Estimated by a model fitted to DFT

{"formula": "tetragonal IrO2(110) grown on cubic BaSe(100)", "xc": "ML-predicted r²SCAN+rVV10", "remark": "this method failed a lab check: work of separation", "ideal work of separation [J/m²]": 1.13}
{"formula": "tetragonal Ni2B(211) grown on cubic MgCu2(110)", "xc": "ML-predicted r²SCAN+rVV10", "ideal work of separation [J/m²]": 3.45}
{"formula": "hexagonal YCu5(10-10) grown on monoclinic Cu2SiSe3(010)", "xc": "ML-predicted r²SCAN+rVV10", "remark": "this method failed a lab check: work of separation", "ideal work of separation [J/m²]": 2.19}
{"formula": "P6422 TaSi2(0001) on P4/mbm Mo3B2(110)", "xc": "ML-predicted r²SCAN+rVV10", "ideal work of separation [J/m²]": 4.87}